Estimated by a model fitted to DFT

With ML-predicted r2SCAN+rVV10, we obtain for P3121 GeO2(10-11) grown on Fm-3m RbBr(110) a work of separation of 0.65 J m-2.
Calculations on Pm-3m KZnF3(100) grown on Pm-3m RbCaF3(100) with ML-predicted r2SCAN+rVV10 yield a work of separation of 0.85 J m-2.
With ML-predicted r2SCAN+rVV10, we obtain for Im-3m K(100) grown on P63/mmc Ru(0001) a work of separation of 1.27 J m-2.
Calculations on Pm-3m CsCl(110) grown on P21/c LaTaO4(100) with ML-predicted r2SCAN+rVV10 yield a work of separation of 0.9 J m-2.
With ML-predicted r2SCAN+rVV10, we obtain for Li(110)/HfSiO4(101) (zircon type) (remark: this method failed a lab check: a work of adhesion's change between two substrates) a work of separation of 1.86 J m-2.
Calculations on Pm-3n Nb3Au(100) grown on Cmce Ta3I7(001) with ML-predicted r2SCAN+rVV10 (remark: this method failed a lab check: work of separation) yield a work of separation of 0.99 J m-2.
With ML-predicted r2SCAN+rVV10, we obtain for Pm-3m NiAl(110) on P-3m1 Ba3MgNb2O9(11-20) (remark: this method failed a lab check: work of separation) a work of separation of 1.38 J m-2.
With ML-predicted r2SCAN+rVV10, we obtain for P63mc CdSe(10-10) grown on Ibam Ba2ZnSb2(010) a work of separation of 0.63 J m-2.
Calculations on R-3 MgTiO3(10-14) grown on Fm-3m SrF2(111) with ML-predicted r2SCAN+rVV10 yield a work of separation of 0.97 J m-2.
Calculations on Pm-3m ScPt(110) grown on R-3m RbSmO2(10-11) with ML-predicted r2SCAN+rVV10 (remark: this method failed a lab check: work of separation) yield a work of separation of 0.85 J m-2.
Calculations on P-43m Cu3TaSe4(110) grown on Fd-3m CoAl2O4(110) with ML-predicted r2SCAN+rVV10 yield a work of separation of 1.21 J m-2.
Calculations on R-3m Sb(0001) grown on P63/mmc Nb4AlC3(0001) with ML-predicted r2SCAN+rVV10 yield a work of separation of 1.9 J m-2.
With ML-predicted r2SCAN+rVV10, we obtain for P21/m TaS3(10-1) on R-3m RbTmO2(10-14) (remark: this method failed a lab check: work of separation) a work of separation of 0.57 J m-2.
Calculations on P-3m1 La2O3(0001) on Immm LiC(011) with ML-predicted r2SCAN+rVV10 yield a work of separation of 0.62 J m-2.
With ML-predicted r2SCAN+rVV10, we obtain for P63/mmc Lu(0001) grown on P4/mmm MnAl(001) a work of separation of 3.29 J m-2.
Calculations on CuAu(101)/TiSi-terminated Ti5Si3(10−11) (Mn5Si3 type) with ML-predicted r2SCAN+rVV10 (remark: this method has passed no lab check, and failed one on pairs that react) yield a work of separation of 3.16 J m-2.
Calculations on P63mc CuI(10-10) grown on P63mc InN(0001)A with ML-predicted r2SCAN+rVV10 yield a work of separation of 0.95 J m-2.
Calculations on P4/mmm MnGa(001) grown on Cmc21 BaZnF4(010) with ML-predicted r2SCAN+rVV10 (remark: this method failed a lab check: work of separation) yield a work of separation of 0.68 J m-2.
Calculations on Im-3m Ir3Ge7(100) grown on Pm-3m MgPd(100) with ML-predicted r2SCAN+rVV10 yield a work of separation of 2.82 J m-2.
Calculations on Pm-3m ZrIr3(111) on Pm-3m ScPt3(100) with ML-predicted r2SCAN+rVV10 yield a work of separation of 4.27 J m-2.
With ML-predicted r2SCAN+rVV10, we obtain for Pnma SrIn2O4(001) on Pnma Ca2SiO4(100) a work of separation of 1.14 J m-2.
Calculations on P4/mmm MnPt(001) grown on P4/nmm BiOBr(001) with ML-predicted r2SCAN+rVV10 (remark: this method failed a lab check: work of separation) yield a work of separation of 0.67 J m-2.
Calculations on Y(0001) on Li2SiO3(100) (lithium metasilicate structure) with ML-predicted r2SCAN+rVV10 (remark: this method failed a lab check: a work of adhesion's change between two substrates) yield a work of separation of 0.73 J m-2.
Calculations on Pm-3m MgPd(110) grown on F-43m SiC(100) with ML-predicted r2SCAN+rVV10 (remark: this method failed a lab check: work of separation) yield a work of separation of 3.86 J m-2.
Calculations on Pa-3 MgTe2(100) on Fm-3m MgS(100) with ML-predicted r2SCAN+rVV10 yield a work of separation of 0.34 J m-2.
Calculations on P63/mmc Ti2AlC(0001) on R-3m Sb2Te2Se(0001) with ML-predicted r2SCAN+rVV10 (remark: this method failed a lab check: work of separation) yield a work of separation of 2.51 J m-2.
With ML-predicted r2SCAN+rVV10, we obtain for Fm-3m Ag(100) grown on Pnma SrY2O4(001) (remark: this method failed a lab check: work of separation) a work of separation of 0.98 J m-2.
With ML-predicted r2SCAN+rVV10, we obtain for Cr(110)/HfSi2(111) (C49 type) (remark: this method has passed no lab check, and failed one on pairs that react) a work of separation of 4.2 J m-2.
With ML-predicted r2SCAN+rVV10, we obtain for P63mc CdSe(0001)B on Pnma MgB4(100) a work of separation of 1.04 J m-2.
With ML-predicted r2SCAN+rVV10, we obtain for Pnma ZrPtGe(100) on I4/mmm Pa(110) a work of separation of 3.59 J m-2.
With ML-predicted r2SCAN+rVV10, we obtain for P42/mnm Ti2N(111) on Fddd RuGa2(111) (remark: this method failed a lab check: work of separation) a work of separation of 3.18 J m-2.
Calculations on Fm-3m K2SnCl6(110) grown on F-43m VFeSb(110) with ML-predicted r2SCAN+rVV10 yield a work of separation of 1.55 J m-2.